GeI$_{3}$LuO$_{9}$Te (space group P-1) was studied in ML-r2SCANh, where its optical permittivity ε$_{opt}$ equals 3.97.

Within ML-RPBE, the (132) surface of Ag$_{2}$InS$_{3}$ (space group Fdd2) is found to have a *OH adsorption energy ΔE from RPBE of 0.66 eV.